Surrogate-model predictions

Calculations on Be on the Ga site neighboring Fe on the Ga site in InGaZnO₄ (IGZO) (space group P2/m) (atomically ordered alloy) with surrogate HSE yield a binding energy (positive if they attract) (between neutral defects) of 0.28 eV.
With ML-HSE, we obtain for Hf on the In site neighboring Se on the O site in bixbyite indium oxide (space group Ia3̄) a binding energy (positive if they attract) (Fermi level at mid-gap) of -0.19 eV.
Calculations on F on the O site neighboring Cr at an interstitial site in α-alumina with estimated HSE (remark: shallow levels aren't counted) yield a transition level above valence band (+2/+1) of 4.67 eV.
Calculations on Ge on the Ti site neighboring N on the O site in anatase (titanium dioxide) with estimated HSE yield a binding energy (positive if they attract) (between neutral defects) of 0.26 eV.
Calculations on B on Si's site next to Ca on Ge's site in zinc-blende SiGe (space group F-43m) (an ordered alloy) with ML-predicted HSE (remark: shallow levels aren't counted) yield a transition level above valence band (-1/-2) of 0.83 eV.
Calculations on Sb on the Be site neighboring Zn on the Be site in wurtzite beryllium oxide with estimated HSE yield a binding energy (positive if they attract) (Sb_Be(+1) + Zn_Be(0) → Sb_Be–Zn_Be(+1)) of 0.14 eV.
Calculations on Fe on the Mg site neighboring Sn on the Mg site in MgO (magnesium oxide) (space group Fm3̄m) with estimated HSE yield a binding energy (positive if they attract) (Fe_Mg(-1) + Sn_Mg(0) → Fe_Mg–Sn_Mg(-1)) of 0.49 eV.
With surrogate HSE, we obtain for Ca on the Sn site neighboring Nb on the Sn site in rutile tin dioxide a binding energy (positive if they attract) (Ca_Sn(0) + Nb_Sn(+1) → Ca_Sn–Nb_Sn(+1)) of 0.64 eV.
Calculations on a N monovacancy neighboring C at an interstitial site in wurtzite aluminum nitride (space group P6₃mc) with ML-estimated HSE (remark: shallow levels aren't counted) yield a transition level above valence band (+1/0) of 3 eV.
Calculations on Ni on Hf's site next to Zr on Hf's site in monoclinic HfO2 (space group P21/c) with estimated HSE yield a binding energy (positive if they attract) (Fermi level at the host's own trapped hole's level) of -0.01 eV.
With estimated HSE, we obtain for Ge diffusing interstitially in SrTiO₃ (strontium titanate) (space group I4/mcm) (tetragonal, q=0) a migration barrier of 0.95 eV.
With ML-predicted HSE, we obtain for Ag on Si's site next to interstitial Fe in diamond cubic Si (space group Fd-3m) (remark: shallow levels aren't counted) a transition level below conduction band (+1/0) of 0.61 eV.
With ML-predicted HSE, we obtain for Be on the Ga site neighboring Sb on the Ga site in monoclinic gallium oxide a binding energy (positive if they attract) (Fermi level at the host's own trapped hole's level) of -0.07 eV.
With ML-predicted r²SCAN, we obtain for Co migration by the interstitial mechanism in GeO2 (space group P3121) (α-quartz, charge +3) a migration barrier of 0.37 eV.
With surrogate HSE, we obtain for Al on the W site neighboring Be on the W site in 2H-tungsten diselenide (remark: shallow levels aren't counted) a transition level below conduction band (-1/-2) of 0.82 eV.
With ML-predicted HSE, we obtain for C on O's site next to C on Zr's site in monoclinic ZrO2 (space group P21/c) a binding energy (positive if they attract) (C_O(+4) + C_Zr(0) → C_O–C_Zr(+4)) of 4.35 eV.